Compound & Functional & Remark & Estimated optical gap E$_{opt}$ from Tauc extrapolation [eV] \\
\hline
a-Ti$_{0.33}$Zr$_{0.24}$Al$_{0.24}$Ge$_{0.19}$O$_{1.88}$ & ML-r2SCAN with HSE06's shift & a learned potential made the glass; this method failed a lab check & 4.39 \\
a-Hf$_{0.04}$As$_{0.25}$S$_{0.71}$ & ML-r2SCAN with HSE06's shift & a learned potential made the glass; this method failed a lab check & 2.14 \\
non-crystalline Hf$_{0.46}$Te$_{0.38}$La$_{0.16}$O$_x$ & ML-r2SCAN with HSE06's shift & a learned potential made the glass; this method failed a lab check & 3.97 \\
a-La$_{0.51}$Ta$_{0.49}$O$_{1.99}$ & ML-r2SCAN with HSE06's shift & a learned potential made the glass; this method failed a lab check & 5.09 \\
a-Te$_{0.54}$Sr$_{0.29}$Y$_{0.17}$O$_{1.625}$ & ML-r2SCAN with HSE06's shift & a learned potential made the glass; this method failed a lab check & 3.85 \\
a-As$_{0.2}$Te$_{0.15}$Se$_{0.65}$ & ML-r2SCAN with HSE06's shift & a learned potential made the glass; this method failed a lab check & 1.17 \\
a-W$_{0.73}$B$_{0.27}$O$_{2.595}$ & ML-r2SCAN with HSE06's shift & a learned potential made the glass; this method failed a lab check & 4.05 \\
amorphous Zr78Ni22 oxide & ML-r2SCAN with HSE06's shift & a learned potential made the glass; this method failed a lab check & 4.73 \\
a-Ga$_{0.89}$P$_{0.11}$O$_{1.61}$ & ML-r2SCAN with HSE06's shift & a learned potential made the glass; this method failed a lab check & 3.75 \\
a-Sn$_{0.23}$As$_{0.04}$Te$_{0.26}$Se$_{0.47}$ & ML-r2SCAN with HSE06's shift & a learned potential made the glass; this method failed a lab check & 0.75 \\
amorphous Sn62Zr21Si17 oxide & ML-r2SCAN with HSE06's shift & a learned potential made the glass; this method failed a lab check & 3.34 \\
a-Si$_{0.61}$B$_{0.39}$O$_{1.805}$ & ML-r2SCAN with HSE06's shift & a learned potential made the glass; this method failed a lab check & 8.22 \\
a-Ga$_{0.17}$Ge$_{0.18}$Si$_{0.28}$Te$_{0.37}$ & ML-r2SCAN with HSE06's shift & a learned potential made the glass; this method failed a lab check & 0.73 \\
a-AlSiO$_{x}$N$_{y}$ (Al:Si = 64:36, O:N = 58:42) & ML-r2SCAN with HSE06's shift & a learned potential made the glass; this method failed a lab check & 4.94 \\
a-ZrAlO$_{x}$N$_{y}$ (Zr:Al = 80:20, O:N = 81:19) & ML-r2SCAN with HSE06's shift & a learned potential made the glass; this method failed a lab check & 3.78 \\
a-Ge$_{0.09}$Si$_{0.37}$Te$_{0.54}$ & ML-r2SCAN with HSE06's shift & a learned potential made the glass; this method failed a lab check & 1.05 \\
a-In$_{0.45}$Ge$_{0.25}$Te$_{0.11}$O$_{0.19}$ & ML-r2SCAN with HSE06's shift & a learned potential made the glass; this method failed a lab check & 0.66 \\
a-Hf$_{0.45}$Zr$_{0.33}$Ba$_{0.22}$O$_{1.78}$ & ML-r2SCAN with HSE06's shift & a learned potential made the glass; this method failed a lab check & 5.35 \\
a-Si$_{0.59}$La$_{0.33}$Bi$_{0.08}$O$_{1.795}$ & ML-r2SCAN with HSE06's shift & a learned potential made the glass; this method failed a lab check & 5.29 \\
a-Y$_{0.8}$Al$_{0.1}$La$_{0.1}$O$_{1.5}$ & ML-r2SCAN with HSE06's shift & a learned potential made the glass; this method failed a lab check & 5.31 \\
amorphous Si26Se72Te2 & ML-r2SCAN with HSE06's shift & a learned potential made the glass; this method failed a lab check & 1.98 \\
a-Si$_{0.31}$Te$_{0.58}$S$_{0.11}$ & ML-r2SCAN with HSE06's shift & a learned potential made the glass; this method failed a lab check & 1.19 \\
amorphous Sb22Se78 & ML-r2SCAN with HSE06's shift & a learned potential made the glass; this method failed a lab check & 1.21 \\
a-La$_{0.94}$Ge$_{0.06}$O$_{1.53}$ & ML-r2SCAN with HSE06's shift & a learned potential made the glass; this method failed a lab check & 4.88 \\